These calculated values have been blurred a little, so none is exact

Formula & Space group & System & Theory & Remark & Binding energy for all-neutral constituents [eV] \\
\hline
monoclinic ZrO2 & P21/c & substitutional F on the O site paired with an interstitial F atom at nearest-neighbour distance & approximate HSE06 & F_O–F_i can rearrange into a lower defect; the host may rearrange around F_i(0); F_i can rearrange into a lower defect & 4.39 \\